Surrogate-model predictions

Compound  Symmetry  Case  Theory  Remark  Result
baddeleyite-type hafnium oxide  -  $\mathrm{Be_{Hf}}$-$\mathrm{Ca_{Hf}}$ associate  surrogate HSE06  -  binding energy for $\mathrm{Be_{Hf}}^{+1}$ + $\mathrm{Ca_{Hf}}^{0}$ → ($\mathrm{Be_{Hf}}$–$\mathrm{Ca_{Hf}}$)$^{+1}$ (energy cost of separating the pair) 1.53 eV
monoclinic gallium oxide  -  $\mathrm{Al_{Ga}}$-$\mathrm{W_{Ga}}$ associate  ML-HSE06  shallow levels aren't counted  (+3/+2) CTL above the VBM 1.79 eV
3C-SiC  F-43m  C on Si's site next to interstitial Cl  ML-predicted HSE06  -  binding energy for $\mathrm{C_{Si}}^{0}$ + $\mathrm{Cl_{i}}^{+1}$ + e⁻ → ($\mathrm{C_{Si}}$–$\mathrm{Cl_{i}}$)$^{0}$ (energy cost of separating the pair) 1.67 eV
alpha-alumina  #167  $\mathrm{Sb_{Al}}$-$\mathrm{Si_{Al}}$ associate  ML-predicted HSE06  shallow levels aren't counted  (+1/-1) CTL above the VBM 6.28 eV
wurtzite gallium nitride  #186  $\mathrm{Hf_{Ga}}$-$\mathrm{Sn_{Ga}}$ associate  estimated HSE06  shallow levels aren't counted  (+1/0) CTL above the VBM 3.17 eV
baddeleyite (zirconia)  -  $\mathrm{Cu_{Zr}}$-$\mathrm{Sb_{Zr}}$ associate  ML-estimated HSE06  -  binding energy for neutral pair from neutral constituents (energy cost of separating the pair) 3.39 eV
argutite (germanium dioxide)  -  $\mathrm{Nb_{Ge}}$-$\mathrm{H_{i}}$ associate  surrogate HSE06  shallow levels aren't counted  (+2/0) CTL above the VBM 3.55 eV